| Crystal | Space group | Method | Remark | Result |
|---|---|---|---|---|
| monoclinic BiVO4(010) on orthorhombic Nd2S3(101) | - | ML-r²SCAN+rVV10 with HSE06 band edges | 4f levels left out | hole barrier from BiVO4 into Nd2S3 -2.08 eV |
| rhombohedral AlTe (aluminum telluride) | R3m | ML-r2SCAN | - | shear elastic modulus 12.5 GPa |
| Na4Ga3Ge3O12Br sodalite | - | ML-r2SCAN | without LO-TO splitting | highest optical phonon frequency at Γ 882 cm^-1 |
| β-AlGaO3/β-In0.25Ga1.75O3 heterostructure, coherently strained to (−201)-oriented β-Al1.25Ga0.75O3 | - | an ML model of a dielectric-dependent hybrid + spin-orbit coupling | this method failed a lab check | electron barrier from β-AlGaO3 into β-In0.25Ga1.75O3 -1.05 eV |